## GaAsP (P content 68.75%)–Al0.5Ga0.5As0.8125Sb0.1875 heterointerface, strained to GaAs (001)
ML-HSE06+SOC results
remark: this method failed a lab check
barrier height for electrons going from the first layer to the second layer: 0.12 eV

## Si0.46875Ge0.53125/Si0.4375Ge0.5625 on Ge(001)
ML-HSE06+SOC results
remark: this method failed a lab check
barrier height for electrons going from the first layer to the second layer: 0.03 eV

## InGaAs (In content 50%)–Al0.625Ga0.375As0.75P0.25 heterointerface, strained to InP (001)
ML-HSE06+SOC results
remark: this method failed a lab check
barrier height for electrons going from the first layer to the second layer: 0.58 eV

## AlSb–Hg0.1875Mg0.8125Se0.6875Te0.3125 heterointerface, strained to InP (001)
ML-HSE06+SOC results
remark: this method failed a lab check
barrier height for electrons going from the first layer to the second layer: -0.49 eV

## AlAs–Al0.125Ga0.875As0.875P0.125 heterointerface, strained to GaAs (001)
ML-HSE06+SOC results
remark: this method failed a lab check
barrier height for electrons going from the first layer to the second layer: 0.06 eV

## Si0.4375Ge0.5625/Si0.53125Ge0.46875 on Si0.75Ge0.25(001)
ML-HSE06+SOC results
remark: this method failed a lab check
barrier height for electrons going from the first layer to the second layer: -0.03 eV

## SiGe (Ge content 68.75%)–Al0.8125Ga0.1875As0.5P0.5 heterointerface, strained to GaAs (110)
ML-HSE06+SOC results
remark: this method failed a lab check
barrier height for electrons going from the first layer to the second layer: 0.03 eV

## GaAs–SiGe (Ge content 65.625%) heterointerface, strained to Si0.75Ge0.25 (001)
ML-HSE06+SOC results
remark: this method failed a lab check
barrier height for electrons going from the first layer to the second layer: -0.11 eV

## AlAs–Zn0.625Cd0.375S0.375Se0.625 heterointerface, strained to AlAs (110)
ML-HSE06+SOC results
remark: this method failed a lab check
barrier height for electrons going from the first layer to the second layer: -0.52 eV

## ZnMgSe (Zn content 25%)–GaAsSb (Sb content 56.25%) heterointerface, strained to InAs0.75P0.25 (110)
ML-HSE06+SOC results
remark: this method failed a lab check
barrier height for electrons going from the first layer to the second layer: -0.43 eV

## In0.75Ga0.25As0.75Sb0.25–InAsP (P content 50%) heterointerface, strained to InP0.875Sb0.125 (001)
ML-HSE06+SOC results
remark: this method failed a lab check
barrier height for electrons going from the first layer to the second layer: 0.12 eV

## AlAsSb (Sb content 31.25%)–AlAsSb (Sb content 25%) heterointerface, strained to InP0.8125Sb0.1875 (001)
ML-HSE06+SOC results
remark: this method failed a lab check
barrier height for electrons going from the first layer to the second layer: -0.05 eV

## GaAsSb (Sb content 93.75%)–In0.6875Al0.3125P0.5Sb0.5 heterointerface, strained to InAs (001)
ML-HSE06+SOC results
remark: this method failed a lab check
barrier height for electrons going from the first layer to the second layer: 0.05 eV

## In0.4375Al0.0625Ga0.5P/In0.375Ga0.625As on GaAs(110)
ML-HSE06+SOC results
remark: this method failed a lab check
barrier height for electrons going from the first layer to the second layer: -0.52 eV

## SiGe (Ge content 90.625%)–InAs heterointerface, strained to In0.375Ga0.625P (001)
ML-HSE06+SOC results
remark: this method failed a lab check
barrier height for electrons going from the first layer to the second layer: -0.59 eV

## MgS–In0.625Ga0.375As0.5625P0.4375 heterointerface, strained to Ge (110)
ML-HSE06+SOC results
remark: this method failed a lab check
barrier height for electrons going from the first layer to the second layer: -0.80 eV